Task: estimate the ML-DFT-r2SCAN result for V2Zn3CoPd14 (space group P-6m2).
Answer: lowest plasma frequency 2.0 eV

Task: estimate the ML-DFT-r2SCAN result for Hf2Mn2Ga5Co4SnPd16 (space group Pma2).
Answer: permittivity at 633 nm (ε1) -1

Task: estimate the ML-DFT-r2SCAN result for NbVRu (space group Imma, orthorhombic).
Answer: colour CIELAB (L*) 83

Task: estimate the ML-r²SCAN+U result for Ba3MnRu2O9 (space group C2/c, monoclinic).
Answer: vibrational free energy (100 K) 52 meV/atom

Q: What does ML-DFT-r2SCAN give for Cd4B2Ru4SeO12 (space group I-43m, cubic)?
A: The vibrational free energy (600 K) is -45 meV/atom.

Task: estimate the ML-DFT-r2SCAN result for Mg4PdCu3 (space group P4/mmm).
Answer: spin polarisation of current 19 %

Task: estimate the ML-r²SCAN+U result for K5Fe3Sn2O10 (space group P-1, triclinic).
Answer: density 4.2 g/cm³

Q: What does ML-DFT-r2SCAN give for BiPdO3 (space group P2_1/c, monoclinic) (at a temperature of 300 K)?
A: The frequency below which heat is carried (50%) is 42 cm-1.

Q: What does ML-r²SCAN with HSE06 band edges give for F on O's site in Ba2GaNbO6 (space group Fm-3m) (in the growth that favours it most) (remark: further charges may be stable)?
A: The formation energy with Fermi level at valence band top (charge 0) is 1.5 eV.

Q: What does ML-DFT-r2SCAN give for La2Co3Al9 (space group Cmcm, orthorhombic)?
A: The reflectance (650 nm) is 53 %.

Task: estimate the ML-DFT-r2SCAN result for ZrCu5As3 (space group Cmcm, orthorhombic).
Answer: wavelength (dip in reflectance) 540 nm

Q: What does ML-DFT-r2SCAN give for CaMg7Sc2Mn5Ga14Co10 (space group P4mm)?
A: The longitudinal sound speed is 5.2 km/s.

Task: estimate the ML-r²SCAN+rVV10 and r²SCAN result for BeCd3S4 (space group P-43m, cubic).
Answer: highest polar longitudinal frequency 500 cm-1

Q: What does ML-DFT-r2SCAN give for La2CoPt3Ga4 (space group P-4m2, tetragonal)?
A: The daylight through a 10 nm film is 29 %.

Task: estimate the ML-DFT-r2SCAN result for Zr3Ti6C8 (space group P-31m, trigonal).
Answer: net magnetic moment 0.00 μB per atom

Task: estimate the ML-r²SCAN+rVV10 result for K2TiSb (space group Cmcm, orthorhombic).
Answer: estimated least direct gap 0.5 eV